Estimates for ideal, clean interfaces

Ibam SiS2(010) on I-42m Cu2ZnGeSe4(001) was studied in ML-predicted r2SCAN+rVV10, where its ideal work of separation (W_sep) equals 0.4 J m-2.
Within ML-predicted r2SCAN+rVV10, a tetragonal LaCuOSe(101)/orthorhombic TlAgTe(100) stack is found to have an ideal work of separation (W_sep) of 0.7 J m-2.
Within ML-predicted r2SCAN+rVV10, a hexagonal Lu(10-11)/orthorhombic CrB(111) stack is found to have an ideal work of separation (W_sep) of 3.8 J m-2.
Ce(001) on ZrO2-ended BaZrO3(001) (cubic perovskite structure) was studied in ML-predicted r2SCAN+rVV10 (remark: this method failed a lab check: a work of adhesion's change between two substrates), where its separation work equals 1.6 J m-2.
C2/m Zn2V2O7(110) on I4/mmm K2HgO2(110) was studied in ML-predicted r2SCAN+rVV10, where its ideal work of separation (W_sep) equals 0.7 J m-2.
Nb(110) on ZnTiO3(10−14) (ilmenite structure) was studied in ML-predicted r2SCAN+rVV10 (remark: this method failed a lab check: a work of adhesion's change between two substrates), where its separation work equals 2.7 J m-2.
an orthorhombic Ag3AsS4(010)/cubic K2O(111) stack was studied in ML-predicted r2SCAN+rVV10, where its ideal work of separation (W_sep) equals 0.4 J m-2.
Ni(111) on SrO(001) (rock salt structure) was studied in ML-predicted r2SCAN+rVV10 (remark: this method failed a lab check: a work of adhesion's change between two substrates), where its separation work equals 1.1 J m-2.
a cubic Pd(110)/orthorhombic FeAs2(101) stack was studied in ML-predicted r2SCAN+rVV10 (remark: this method failed a lab check: work of separation), where its ideal work of separation (W_sep) equals 3.1 J m-2.
Within ML-predicted r2SCAN+rVV10, a cubic LaSn3(111)/orthorhombic PtGe2(010) stack is found to have an ideal work of separation (W_sep) of 1.7 J m-2.
Au(001) on SrO(110) was studied in ML-predicted r2SCAN+rVV10 (remark: this method failed a lab check: a work of adhesion's change between two substrates), where its separation work equals 1.2 J m-2.
Within ML-predicted r2SCAN+rVV10, a hexagonal Ti3Al(0001)/cubic Si(111) stack (remark: this method failed a lab check: work of separation) is found to have an ideal work of separation (W_sep) of 3.6 J m-2.